ML estimates (not calculations)

Within ML-r2SCAN, the (010) surface of Ca2InN (calcium indium nitride) (Cmcm) is found to have a WF of 3.78 eV. A neutral Ti vacancy in Ba2Bi2Ti2OI2 (I4/mmm) (titanium-rich environment) was studied in ML-r2SCAN, where its formation energy equals 1.87 eV. Within ML-r2SCAN, the (131) surface of Sc4AlB6 (scandium aluminum boride) (Cmmm) is found to have a WF of 3.57 eV. The (100) surface of Ca3ZnSe4 (calcium zinc selenide) (P-43m) (from the bulk band edges) was studied in ML-r²SCAN+rVV10, where its ionization energy equals 5.53 eV. β-(Al0.375Ga0.625)2O3/β-AlIn0.5Ga0.5O3, strained to β-Al0.75In0.25GaO3 (−201) was studied in an ML model of a dielectric-dependent hybrid with spin–orbit coupling (remark: this method failed a lab check), where its valence band discontinuity ΔE_v (positive if higher in β-Al0.75Ga1.25O3) equals -0.35 eV. The (01-15) surface of Nb2GaCu6Pd4Au9 (R3m) was studied in ML-r2SCAN, where its WF equals 4.79 eV. InGaSb (In fraction 0.4375)/AlGaSb (Al fraction 0.5625), strained to Al0.8125Ga0.1875Sb (001) was studied in ML-HSE06 with spin–orbit coupling (remark: this method failed a lab check), where its conduction band discontinuity ΔE_c (positive if higher in Al0.5625Ga0.4375Sb) equals 0.57 eV. Al5CN4 (R-3m) was studied in ML-r2SCAN, where its modulus of elasticity in shear equals 143 GPa. LiAsIn2Te4 (I-4) was studied in ML-HSE06 with spin-orbit coupling, where its predicted VBM–CBM gap equals 1.05 eV. Within ML-r²SCAN+rVV10 with HSE06 band edges, the NbN (100)–ML PtS2 interface (remark: this method failed a lab check) is found to have an electron Schottky barrier of 0.89 eV. PbTiO3/LaAlO3 on LaAlO3(001) was studied in an ML model of a dielectric-dependent hybrid with spin–orbit coupling (remark: this method failed a lab check), where its conduction band discontinuity ΔE_c (positive if higher in LaAlO3) equals 2.02 eV. The (1-32) surface of Ag16ScGa15Se8S24 (P1) was studied in ML-r2SCAN, where its surface energy γ equals 0.44 J m-2.